{"formula": "La4NiAg", "sg": "F-43m", "xc": "ML-DFT (r2SCAN)", "dielectric loss factor ε″ at 633 nm wavelength": 21.4}